formula, symmetry, functional, CB spin splitting [meV]
cubic Cd₄SeO₇, F4̄3m, ML-r2SCAN with spin–orbit coupling, 0.0
monoclinic K₃Sb₂Cl₉, C2/m, ML-r2SCAN with spin–orbit coupling, 0.0